These calculated values have been blurred a little, so none is exact

Task: estimate the approximate HSE06 result for La on Hf's site next to Ta on Hf's site in HfO2 (Pca21) (remark: some electrons of La_Hf–Ta_Hf(-5) may be the host's own; La_Hf–Ta_Hf(-5) may not be converged; some electrons of La_Hf–Ta_Hf(-6) may be the host's own; La_Hf–Ta_Hf(-6) may not be converged).
Answer: (−6/−5) thermodynamic transition level above the valence band edge 5.69 eV